Neural-network predictions for known or invented materials:

## tetragonal Ag4La5Mg (#123)
ML-DFT (r2SCAN) results
reflectance (633 nm): 55.2 %

## La9Zn4Ga5Ni5Ru5 (I4/mmm)
ML-DFT (r2SCAN) results
reflectance (633 nm): 55.5 %

## monoclinic Dy2Ir2Sn (#15)
ML-DFT (r2SCAN) results
reflectance (633 nm): 47.6 %

## monoclinic AgGe2Sr (#11)
ML-DFT (r2SCAN) results
reflectance (633 nm): 42.5 %